compound  space group  functional  mean LO phonon frequency ωLO [meV]
K2MoO4  C2/m  ML-DFT (r2SCAN)  33
MgAl2Si2O8  C2/c  ML-DFT (r2SCAN)  83
CaAgScSe3  P2_1/m  ML-DFT (r2SCAN)  28
Hg4Te4S9  P-3  ML-DFT (r2SCAN)  18
Sr6SnNb4O18  R-3m  ML-DFT (r2SCAN)  65
Be2Si2AsSb3  C2  ML-DFT (r2SCAN)  43
Mg2Zn2Si10TeSe15S8  P-42m  ML-r2SCAN+rVV10 and r2SCAN  41
CuC4ONH7Cl  C2/m  ML-r2SCAN+rVV10 and r2SCAN  32
SrCaO3  P6_3mc  ML-r2SCAN+U  53
Sr2InNbO6  Fm-3m  ML-DFT (r2SCAN)  62
Ba3SrB24O40  Pbcm  ML-DFT (r2SCAN)  69
BaSr2Ti3O9  P1  ML-DFT (r2SCAN)  77
M'-ErTaO4  -  ML-DFT (r2SCAN)  70
Sr2ZrSiO6  P2_1/c  ML-DFT (r2SCAN)  75
Cd2Si2AsP3  C2  ML-DFT (r2SCAN)  39
AgAlSnSe4  I-4  ML-r2SCAN+rVV10 and r2SCAN  26
LiRa2Cl5  R-3m  ML-DFT (r2SCAN)  24
Sn3GeMo4O16  Cc  ML-DFT (r2SCAN)  51
Cd2Ti3O8  P6_3mc  ML-DFT (r2SCAN)  70
Sr8Bi7AsO24  Cc  ML-DFT (r2SCAN)  48
Ac2Al2MoN6  P-6m2  ML-DFT (r2SCAN)  59
Pb2MgCl6  P-1  ML-r2SCAN+rVV10 and r2SCAN  24
KSnO2  P2_1/c  ML-DFT (r2SCAN)  44
BeZn3Te2Se2  Ccce  ML-r2SCAN+rVV10 and r2SCAN  31
RbRaAs  P2_1/m  ML-DFT (r2SCAN)  14
SrMg6Zr3TeO16  P-31c  ML-DFT (r2SCAN)  69
CsAsF6  R-3  ML-DFT (r2SCAN)  25
Sc3CdIn7Sb4Se10  P1  ML-r2SCAN+rVV10 and r2SCAN  22
KPrTe2  Fd-3m  ML-r2SCAN+rVV10 and r2SCAN  19
LiOB6  Cmce  ML-DFT (r2SCAN)  69
Sr2YNbN4  Pmn2_1  ML-DFT (r2SCAN)  60
Sc6ZnCd2Sn3O18  R3  ML-DFT (r2SCAN)  72